formula; space group; system; theory; remark; result
Ti4Co5Ni; P4/mmm; -; ML-r²SCAN; -; plasma frequency 3.08 eV
cubic Lu2O3(110)/hexagonal MoSe2(0001) stack, coincidence cell 2; -; -; ML-r²SCAN+rVV10 with HSE06 band edges; -; valence offset (film less substrate) -0.89 eV
amorphous Sn45P32S23 oxide; -; -; ML-r²SCAN+rVV10; a learned potential made the glass; Young's modulus 65 GPa
Mg4Si3As6SeN16; I-43m, no. 217; -; ML-r²SCAN; -; bulk modulus 149 GPa
rock salt-structured ScN(001) covered by Y(0001); -; -; ML-r²SCAN+rVV10; this method failed a lab check; work of separation 1.71 J/m²
NiInHfS3; P-1; neutral S vacancy, S-rich; ML-r²SCAN; -; formation energy 2.93 eV
amorphous 39Ta2O5-40Nb2O5-21Bi2O3 (mol%); -; -; ML-r²SCAN with HSE06's shift; "a learned potential made the glass; this method failed a lab check"; predicted Tauc gap 4.12 eV
Ca2MgWO6; P21/c; interstitial H; ML-r²SCAN with HSE06 band edges; further charges may be stable; transition level above valence band (+1/0) 3.98 eV
AgNbO3/La0.5Bi0.5In0.5Y0.5O3 on Ba0.5Ca0.5SnO3(001); -; -; an ML model of a dielectric-dependent hybrid + spin-orbit coupling; this method failed a lab check; hole barrier from the first layer into the second -0.05 eV
TiN on an InAs(100) substrate; -; -; ML-r²SCAN; -; interface energy 1.67 J/m²
rutile-structured SnO2(101) covered by Pb(111); -; -; ML-r²SCAN+rVV10 with HSE06 band edges; -; electron barrier -0.24 eV
LaCeCd2As2O2; P21; (001) surface, from the bulk band edges; ML-r²SCAN; -; ionization energy 3.47 eV
Cu5BeBa24O36 (2-10) surface; P-1, no. 2; -; ML-r²SCAN; -; ionization energy 3.48 eV
Mg3La on a GaN(0001) substrate; -; -; ML-r²SCAN; -; interface energy -0.20 J/m²
cubic GaSb(110)/orthorhombic InI(010) stack; -; -; ML-r²SCAN+rVV10 with HSE06 band edges; -; valence offset (film less substrate) 0.56 eV
Zn(0001) on Sn-ended SrSnO3(010) (orthorhombic perovskite structure); -; -; ML-r²SCAN+rVV10 with HSE06 band edges; -; electron barrier 0.75 eV